Estimated by a model fitted to DFT

| Formula | Space group | Case | Theory | Remark | Result |
|---|---|---|---|---|---|
| monoclinic HfO2 | P21/c | La on Hf's site next to P on Hf's site | estimated DFT-HSE06 | shallow levels aren't counted | (+1/0) level relative to the valence band maximum 0.83 eV |
| beta-gallium(III) oxide | - | complex of a scandium atom occupying a gallium lattice site and a carbon atom occupying an oxygen lattice site | ML-predicted DFT-HSE06 | shallow levels aren't counted | (0/-1) level relative to the valence band maximum 3.7 eV |
| CuAu-type GaInAs2 | - | complex of an interstitial chromium atom and a tin atom occupying a gallium lattice site, ordered alloy structure | ML-estimated DFT-HSE06 | shallow levels aren't counted | (+1/0) level relative to the valence band maximum 0.63 eV |
| wurtzite GaN | P63mc | Cu on Ga's site next to Te on N's site | surrogate DFT-HSE06 | shallow levels aren't counted | (0/-1) level relative to the valence band maximum 1.66 eV |
| cubic indium(III) oxide | - | complex of an interstitial iron atom and an interstitial chlorine atom | surrogate DFT-HSE06 | shallow levels aren't counted | (+3/+2) level relative to the valence band maximum 1.55 eV |
| monoclinic ZrO2 | P21/c | Ga on Zr's site next to W on Zr's site | estimated DFT-HSE06 | shallow levels aren't counted | (+1/0) level relative to the valence band maximum 3.24 eV |
| tetragonal stannous oxide | - | complex of a tellurium atom occupying an oxygen lattice site and a scandium atom occupying a tin lattice site | estimated DFT-HSE06 | shallow levels aren't counted | (+1/-1) level relative to the valence band maximum 0.39 eV |
| Si2N2O (disilicon dinitride oxide) | No. 36 | complex of a tantalum atom occupying a silicon lattice site and a phosphorus atom occupying a silicon lattice site | ML-estimated DFT-HSE06 | shallow levels aren't counted | (-2/-4) level relative to the valence band maximum 6.46 eV |